Estimates for ideal, clean interfaces

formula & method & work of separation [J/m²] \\
\hline
film of hexagonal PdTe(10$\bar{1}$0) on perovskite Ti$_{3}$AlC(100) & ML-estimated r2SCAN+rVV10 & 2.1 \\